Estimates, from a fitted model

For each compound: ML-estimated temperature of fusion [kelvin]; ML-estimated bulk modulus [gigapascals]; ML-estimated Debye temperature [K]; ML-estimated volume per atom [Å³]; ML-estimated enthalpy of formation [eV per atom]
cubic FeBi₃ [Pm-3m, #221] is 700, 53, 136, 26.0, 0.10
Rb3As2Cl9 is 760, 14.3, 178, 29.3, -1.43
YbFe₂ is 1400, 97, 272, 16.15, -0.09
GeBe13 is 1700, 114, 1025, 8.72, -0.03
Li₂Nb is 890, 42.1, 306, 17.92, 0.12
AsF₃ is 300, 9.1, 186, 16.48, -2.19
BaSe0.95O0.05 is 2000, 41.4, 201, 35.0, -2.33
Ni₂O is 1500, 179, 391, 10.00, -0.62